Estimates, from a fitted model

# ML-estimated unit-cell parameter c [Å]; ML-estimated thermal conductivity [W/(m K)]; ML-estimated formation energy [eV/at.]; ML-estimated volume per atom V₀ [Å³ per atom]; ML-estimated Debye temperature [K]
rhombohedral BiO<sub>3</sub>V (R-3c) | 13.6, 2.4, -1.96, 12.00, 365
tetragonal Ho<sub>2</sub>Ni<sub>0.25</sub>Fe<sub>0.75</sub>Al<sub>4</sub>Ge<sub>2</sub> (I4/mmm) | 22.9, 15, -0.64, 18.34, 342
hexagonal Ga<sub>3</sub>GdPd<sub>2</sub> (P6/mmm) | 4.44, 21, -0.79, 17.41, 294
tetragonal Ge<sub>2</sub>Pd<sub>2</sub>Tb (I4/mmm) | 10.0, 22, -0.83, 17.98, 277
Cu2Mn3P4H4O12 (R-3m) | 13.3, 2.2, -1.82, 11.58, 387
YCo3Ge2 (P6/mmm) | 4.29, 22, -0.52, 14.57, 467
KZn4As3 (#166) | 15.5, 1.7, -0.38, 22.0, 234
rhombohedral GaMn<sub>2</sub>O<sub>6</sub>Ta (R3) | 13.4, 3.1, -2.49, 11.13, 466
tetragonal Ti<sub>5</sub>P<sub>1.72</sub>B<sub>1.28</sub> (I4/mcm) | 5.3, 21, -1.05, 13.53, 594
tetragonal Fe<sub>1.04</sub>Te<sub>0.76</sub>Se<sub>0.24</sub> (P4/nmm) | 7.3, 3.0, -0.19, 21.2, 190
hexagonal Al<sub>3</sub>Ho<sub>5</sub> (P6<sub>3</sub>/mcm) | 8.3, 3.0, -0.42, 25.5, 242
LaTiSi (P4/nmm) | 7.8, 3.2, -0.66, 22.8, 306
tetragonal AgGdOS (P4/nmm) | 9.2, 1.7, -2.13, 17.41, 275
tetragonal CaEuOS (P4/nmm) | 10.9, 2.7, -2.89, 20.2, 325
KPCu (P63/mmc) | 13.0, 5.3, -0.41, 22.9, 295
PrBiTe4Pb (R-3m) | 39.3, 0.73, -0.72, 33.8, 165
tetragonal Ca<sub>3</sub>FeO<sub>7</sub>Ru (I4/mmm) | 15.6, 3.1, -2.44, 11.98, 489
Ti2FeC (P63/mmc) | 11.1, 21, -0.53, 12.43, 536
tetragonal CaGaO<sub>4</sub>Pr (I4/mmm) | 13.1, 3.4, -3.15, 12.82, 492
hexagonal NiSb<sub>2</sub>Tb<sub>6</sub> (P-62m) | 3.98, 3.3, -0.77, 26.5, 212
tetragonal CeCuGeTe (P4/nmm) | 10.3, 2.1, -0.86, 23.2, 243
EuSnAs (P4/nmm) | 8.4, 7.2, -0.94, 27.8, 202
tetragonal Ni<sub>2</sub>Sb<sub>2</sub>Tb (I4/mmm) | 10.3, 19, -0.69, 18.69, 259
KRbS (P4/nmm) | 8.2, 1.5, -1.29, 33.7, 202